Properties predicted by machine learning for real and hypothetical materials (not simulated directly)

formula & space group & system & method & change of the net moment by a vacancy [μB] \\
\hline
B1 C1 Co1 Ru2 Zr3 & P3 & neutral vacant Zr site (VZr) & ML-r2SCAN & 0.047 \\
Ca2 N3 Np1 & C2/c & neutral vacant N site (VN) & ML-r2SCAN & 1.372 \\
Hf1 N4 Sc5 & P21/c & neutral vacant N site (VN) & ML-r2SCAN+rVV10 & 0.006 \\
Mg1 N1 Zn2 & I4/mmm & neutral vacant Mg site (VMg) & ML-PBEsol & 0.002 \\
Al8 Bi1 La3 O18 & I213 & neutral vacant O site (VO) & ML-r2SCAN & 0.000 \\
Fe1 Ga3 Sc4 Si3 & Cm & neutral vacant Fe site (VFe) & ML-r2SCAN & 1.526 \\
La1 Na1 Nb1 O6 Sc1 & C2/m & neutral vacant O site (VO) & ML-r2SCAN & 0.003 \\
Co3 Ni5 & Cmmm & neutral vacant Co site (VCo) & ML-r2SCAN & -1.727 \\
Ga6 Mg5 Zn1 & P-3m1 & neutral vacant Ga site (VGa) & ML-r2SCAN & 0.002 \\
CdTi(GaO3)2 & R-3 & neutral O vacancy & ML-HSE06 & -0.002 \\
Cu4 Te4 Ti1 & I-42m & neutral vacant Cu site (VCu) & ML-r2SCAN & -0.003 \\
Ba3 Ca1 K1 S4 Si1 & P-1 & neutral vacant S site (VS) & ML-r2SCAN & 0.004 \\
Ge1 In1 Li2 P1 S3 & Cm & neutral vacant Li site (VLi) & ML-r2SCAN & 0.652 \\
Ag1 Au1 Cu1 K1 Na2 Si2 & P-1 & neutral vacant Ag site (VAg) & ML-r2SCAN & 0.003 \\
Al1 H1 O2 & Pca21 & neutral vacant O site (VO) & ML-r2SCAN & -0.002 \\
Ir22 Lu1 Mg12 Pt1 & Cm & neutral vacant Ir site (VIr) & ML-r2SCAN & 0.004 \\
As1 Ga1 N4 Zn2 & I-42m & neutral vacant N site (VN) & ML-r2SCAN & 0.949 \\
As2 Ca6 N1 & P21/c & neutral vacant As site (VAs) & ML-r2SCAN & 0.112 \\
MgLaHfN3 & Imm2 & neutral N vacancy & ML-r2SCAN & -0.002 \\
Sr1 Te3 Zr1 & R-3 & neutral vacant Sr site (VSr) & ML-r2SCAN+rVV10 & 0.004 \\
Bi1 In1 Sn2 & I-42d & neutral vacant In site (VIn) & ML-r2SCAN+rVV10 & 0.000 \\
Hg1 Na2 Se2 & C2/m & neutral vacant Se site (VSe) & ML-r2SCAN+rVV10 & -0.002 \\
Yb3Zn2As2Se2 & R-3m & neutral Se vacancy & ML-r2SCAN & 0.006 \\
Ba3 Pt1 Si1 & Pnma & neutral vacant Si site (VSi) & ML-r2SCAN+rVV10 & -0.001 \\
Hf1 N1 Sb1 Ti1 & P63mc & neutral vacant N site (VN) & ML-r2SCAN & -0.001 \\
CaZrTeO6 & P312 & neutral O vacancy & ML-r2SCAN & 0.001 \\
La3 Ni3 Rh1 Sn4 Tl1 & Cm & neutral vacant Ni site (VNi) & ML-r2SCAN & 0.002 \\
LiIn4Al3As6Se2 & P-4 & neutral Se vacancy & ML-r2SCAN+rVV10 & 0.000 \\
Cd3 O6 Se1 & P21/c & neutral vacant O site (VO) & ML-r2SCAN & 0.001 \\
CsPSe2 & P21/c & neutral Se vacancy & ML-r2SCAN+rVV10 & -0.003 \\
Ba24 Mg1 N3 P13 Ti3 & I4/mmm & neutral vacant P site (VP) & ML-r2SCAN & 0.438 \\
Sn1 Zr2 & C2/m & neutral vacant Zr site (VZr) & ML-r2SCAN & -0.003 \\